Properties predicted by machine learning for materials that may not exist (not first-principles results):

crystal & symmetry & case & theory & remark & result \\
\hline
Sr3OHClF3 & Imm2 & (010) surface & ML-r²SCAN & - & surface energy 0.44 J/m2 \\
glassy 60.7In$_2$O$_3$·17.9B$_2$O$_3$·21.4WO$_3$ & - & - & ML-r²SCAN & a learned potential made the glass & ε$_s$ 14.6 \\
CeTh3O8 & C2/m & N on O's site & ML-HSE & further charges may be stable & acceptor ionization energy (-/0) 1.66 eV \\
Mo$_2$Te$_3$S(11$\bar{2}$1) & P3m1 & - & an ML model of the study of adsorption in HSE06+D4 (starting from r2SCAN's structures) & - & HSE06+D4 adsorption energy of hydrogen -0.54 eV \\